These calculated values have been blurred a little, so none is exact

approximate HSE06 predicts that V_F-V_F in calcium fluoride (CaF2) (Fm-3m) has a pairing energy for V_F[−1] + V_F[0] ⇌ (V_F–V_F)[−1] (positive = bound) of 0.84 eV.
approximate HSE06 predicts that Be_Al-Ti_Al in wurtzite aluminum nitride has a pairing energy for Be_Al[−1] + Ti_Al[+1] ⇌ (Be_Al–Ti_Al)[0] (positive = bound) of 1.18 eV.
approximate HSE06 predicts that V_Mo-H_i in 2H-molybdenum disulphide has a pairing energy for Fermi energy at mid-gap (positive = bound) of 2.37 eV.
approximate HSE06 gives Al_Hf-Si_Hf in ordered Hf0.5Zr0.5O2 (Pc) (an ordered alloy) (remark: the host may rearrange around Al_Hf–Si_Hf(+1)) a pairing energy for Al_Hf[0] + Si_Hf[+1] ⇌ (Al_Hf–Si_Hf)[+1] (positive = bound) of 0.46 eV.
approximate HSE06 gives Ca_Al-Ca_Al in α-aluminum oxide a pairing energy for Fermi energy at the conduction band edge (positive = bound) of -0.42 eV.
approximate HSE06 gives F_O-Ga_In in c-indium(III) oxide a pairing energy for neutral defects (positive = bound) of 0.89 eV.
approximate HSE06 predicts that Al_Y-Si_Y in cubic yttria has a pairing energy for neutral defects (positive = bound) of 1.22 eV.
approximate HSE06 predicts that Si_As-V_B in cubic boron arsenide (F-43m) has a pairing energy for Si_As[−1] + V_B[0] + h⁺ ⇌ (Si_As–V_B)[0] (positive = bound) of 0.88 eV.
approximate HSE06 predicts that Al_Ge-V_O in argutite (germania) has a pairing energy for Fermi energy at the conduction band edge (positive = bound) of 0.19 eV.
approximate HSE06 predicts that V_Al-H_i in B3 aluminum arsenide (remark: v_Al–H_i can rearrange into a lower defect; v_Al can rearrange into a lower defect) has a pairing energy for V_Al[−2] + H_i[+1] ⇌ (V_Al–H_i)[−1] (positive = bound) of 2.2 eV.
approximate HSE06 predicts that Sn_Ga-Zn_Ga in β-gallium(III) oxide has a pairing energy for Sn_Ga[+1] + Zn_Ga[−1] ⇌ (Sn_Ga–Zn_Ga)[0] (positive = bound) of 0.28 eV.
approximate HSE06 predicts that In_Ga-V_Ga in cubic gallium arsenide (remark: In_Ga–v_Ga can rearrange into a lower defect; v_Ga can rearrange into a lower defect) has a pairing energy for In_Ga[0] + V_Ga[0] ⇌ (In_Ga–V_Ga)[0] (positive = bound) of 0.63 eV.
approximate HSE06 predicts that Sc_Ga-Ga_i in wurtzite gallium nitride (remark: Sc_Ga–Ga_i(+3) has rearranged away from the named sites) has a pairing energy for Sc_Ga[0] + Ga_i[+3] ⇌ (Sc_Ga–Ga_i)[+3] (positive = bound) of 1.17 eV.
approximate HSE06 gives F_O-La_Hf in m-hafnia (remark: the host may rearrange around F_O–La_Hf(+2); the host may rearrange around La_Hf(+1)) a pairing energy for F_O[+1] + La_Hf[+1] ⇌ (F_O–La_Hf)[+2] (positive = bound) of 0.13 eV.
approximate HSE06 predicts that N_O-H_i in rhombohedral LAO (R-3c) has a pairing energy for N_O[−1] + H_i[+1] ⇌ (N_O–H_i)[0] (positive = bound) of 1.29 eV.
approximate HSE06 gives Ge_Zr-Sc_Zr in monoclinic zirconium dioxide a pairing energy for Ge_Zr[0] + Sc_Zr[0] ⇌ (Ge_Zr–Sc_Zr)[0] (positive = bound) of 0.18 eV.
approximate HSE06 predicts that Al on B's site next to N on B's site in h-BN (P63/mmc) has a pairing energy for Al_B[0] + N_B[0] ⇌ (Al_B–N_B)[0] (positive = bound) of 0.07 eV.
approximate HSE06 gives V_Cd-V_Te in cubic cadmium telluride a pairing energy for Fermi energy at mid-gap (positive = bound) of 1.71 eV.
approximate HSE06 predicts that B_C-C_i in carbon (C) (Fd-3m) has a pairing energy for neutral defects (positive = bound) of 2.66 eV.
approximate HSE06 predicts that C_N-Ge_Si in beta-silicon nitride has a pairing energy for C_N[+1] + Ge_Si[0] ⇌ (C_N–Ge_Si)[+1] (positive = bound) of 0.06 eV.
approximate HSE06 gives Zn_Sn-V_O in cassiterite (tin dioxide) (remark: the host may rearrange around Zn_Sn(+2)) a pairing energy for Fermi energy at the valence band edge (positive = bound) of 0.74 eV.
approximate HSE06 gives P on C's site next to vanadium (V, which isn't a vacancy) on Si's site in 4H-SiC (P63mc) a pairing energy for P_C[+1] + vanadium_Si[0] ⇌ (P_C–vanadium_Si)[+1] (positive = bound) of 0.53 eV.
approximate HSE06 gives Sn_In-O_i in IGZO (InGaZnO4) (P2/m) (an ordered alloy) a pairing energy for neutral defects (positive = bound) of -0.31 eV.
approximate HSE06 predicts that S_O-V_O in alpha-quartz silica has a pairing energy for neutral defects (positive = bound) of 0.57 eV.